According to ML-HSE06, Rb2AgYF6 [No. 4] has a high-frequency dielectric constant of 2.12.
According to ML-HSE06, Sr2Cs2NpS5 [No. 12] has a high-frequency dielectric constant of 4.29.
According to ML-r2SCAN and r2SCAN+rVV10, Rb2GeW2Se4S3 [P3m1] has a high-frequency dielectric constant of 7.24.
At the ML-r2SCAN+U and HSE06 level, CaFeSb4O12 [No. 2] shows a high-frequency dielectric constant of 3.73.
At the ML-r2SCAN+U+rVV10 and HSE06 level, Th4Mn3Co3Se12 [No. 115] shows a high-frequency dielectric constant of 8.6.
According to ML-HSE06, YCrMoO6 [No. 33] has a high-frequency dielectric constant of 5.29.
At the ML-HSE06 level, ScBiO3 [No. 161] shows a high-frequency dielectric constant of 5.04.
According to ML-HSE06, RbSr2Al2TlF12 [P-1] has a high-frequency dielectric constant of 2.21.
At the ML-r2SCAN level, CaB2TeO6 [No. 9] shows a high-frequency dielectric constant of 3.43.
According to ML-HSE06, BaBiO2(NO3) [No. 8] has a high-frequency dielectric constant of 3.24.
At the ML-HSE06 level, BaZnHfO4 [No. 173] shows a high-frequency dielectric constant of 3.16.
At the ML-r2SCAN level, Cs2AgNbS4 [Fddd] shows an ion-clamped dielectric constant (r²SCAN) of 3.85.
At the ML-r2SCAN level, tin(IV) fluoride (SnF4) [No. 14] shows an ion-clamped dielectric constant (r²SCAN) of 2.38.
According to ML-r2SCAN and r2SCAN+rVV10, LaPrCl6 [P21] has a high-frequency dielectric constant of 3.56.
At the ML-r2SCAN and HSE06 level, CaNi(SeO3)2 [No. 15] shows a high-frequency dielectric constant of 3.33.
At the ML-r2SCAN level, Cu2GaBS4 [I-4] shows an ion-clamped dielectric constant (r²SCAN) of 7.50.